Zr3O4 (P63/m) by ML-r²SCAN => room-temperature resistivity 55 μΩ·cm
CaPdRh (P21/c) by ML-r²SCAN => room-temperature resistivity 37.2 μΩ·cm